Estimated by a model fitted to DFT

| Crystal | Symmetry | System | Method | Result |
|---|---|---|---|---|
| silicon | - | nearest-neighbor pair of Se substituting for Si and substitutional Pd on the Si sublattice | surrogate HSE06 | binding energy for all-neutral constituents 1.53 eV |
| polar orthorhombic HfO2 | - | As_Hf-C_Hf complex | ML-estimated HSE06 | binding energy of the pair in charge state -7 0.14 eV |
| α-Al2O3 | #167 | H in an interstitial position paired with vanadium in an interstitial position | ML-HSE | binding energy (positive if they attract) (H_i(-1) + vanadium_i(+1) → H_i–vanadium_i(0)) 1.81 eV |